Machine-learning estimates, not calculations

B4 ZnO, S_O–Be_Zn center; surrogate HSE; association energy for (Be_Zn–S_O)^{••••} from Be_Zn^{•} + S_O^{••} + h⁺ (positive means attraction): 0.86 eV
w-AlN, W_Al–Be_Al center; ML-HSE; association energy for p-type limit, EF = Ev (positive means attraction): 0.62 eV